Machine-learning estimates, not calculations

Q: What does estimated HSE06 give for Pt migration by the interstitial mechanism in ZnTe (space group F-43m) (zinc-blende, charge +2)?
A: The migration barrier is 0.84 eV.

Task: estimate the ML-estimated r2SCAN result for interstitial niobium diffusion in 4H-SiC (+1 charge state).
Answer: migration barrier 2.79 eV

Task: estimate the ML-predicted r2SCAN result for interstitial antimony diffusion in bulk 2H-WS2 (neutral).
Answer: migration barrier 0.99 eV

Task: estimate the ML-estimated HSE06 result for F migration by the interstitial mechanism in TiO2 (space group P42/mnm) (rutile, charge -1).
Answer: migration barrier 0.33 eV

Task: estimate the estimated r2SCAN result for interstitial phosphorus diffusion in zinc-blende AlAs (-1 charge state).
Answer: migration barrier 0.89 eV

Task: estimate the estimated r2SCAN result for interstitial gallium diffusion in rhombohedral LaAlO3 (+1 charge state).
Answer: migration barrier 1.08 eV

Q: What does ML-estimated r2SCAN give for B migration by the interstitial mechanism in HfZrO4 (space group Pc) (ordered ferroelectric, charge +1)?
A: The migration barrier is 1.35 eV.

Task: estimate the surrogate HSE06 result for vacancy-assisted diffusion of substitutional tin on silicon sites in diamond-cubic Si (+1 charge state).
Answer: migration barrier 1.77 eV

Task: estimate the ML-r2SCAN result for As migration by the vacancy mechanism in HfO2 (space group P21/c) (monoclinic, on O's site, paired with a vacancy of O, charge +1).
Answer: migration barrier 2.84 eV

Q: What does surrogate r2SCAN give for Re migration by the interstitial mechanism in SiO2 (space group P3221) (α-quartz, charge 0)?
A: The migration barrier is 1.02 eV.

Task: estimate the estimated r2SCAN result for Re migration by the vacancy mechanism in BAs (space group F-43m) (zinc-blende, on B's site, paired with a vacancy of B, charge +1).
Answer: migration barrier 3.72 eV

Q: What does surrogate r2SCAN give for interstitial scandium diffusion in tetragonal SnO (+3 charge state)?
A: The migration barrier is 0.89 eV.